Surrogate-model predictions for possibly hypothetical materials

We ran ML-r2SCAN+rVV10 on Y₂O₂IBr (P4mm) and found that its hole effective mass mp* is 0.96 mₑ.

We ran ML-r2SCAN+rVV10 on C₂₀H₂₈Ag₂N₄O₁₀Se₂ (P1̄) and found that its hole effective mass mp* is 8.7 mₑ.

When BiLaIn2O6 (R3) is calculated with ML-DFT (r2SCAN), the hole effective mass mp* is 2.67 mₑ.

We ran ML-r2SCAN+rVV10 on SnGeP₄Se₆N₂ (P1̄) and found that its hole effective mass mp* is 1.29 mₑ.